Estimates, from a fitted model

# ML-estimated electron work function [eV]; ML-estimated bulk modulus [GPa]; ML-estimated heat of formation [eV/atom]; ML-estimated Debye temperature [kelvin]
Sb$_2$O$_{2.7}$Se$_{0.3}$, 5.1 29.5 -1.33 244
CoGe$_2$, 4.8 143 -0.14 397
Co$_{0.6}$Ni$_{0.4}$, 4.8 188 -0.04 456
K3LiLa4SiSe10, 4.0 34.2 -1.82 204
ScNbSe$_4$, 5.4 44.8 -1.25 230
CeAl6, 3.7 81 -0.31 407
Ho$_3$OsO$_7$, 5.1 158 -3.08 411
Sn$_3$H$_{21}$C$_3$I$_9$N$_4$, 4.7 11.1 -0.31 156